# Neural-network predictions for known or invented materials (not first-principles results)

ML-r2SCAN run on amorphous Si82Ti9Sc9 oxide (remark: a learned potential made the glass) finished: formation energy = -3.0 eV/atom
ML-r²SCAN+D3 run on glassy Ge-As (35 at.% As, balance Ge) (remark: a learned potential made the glass) finished: formation energy = -0.1 eV/atom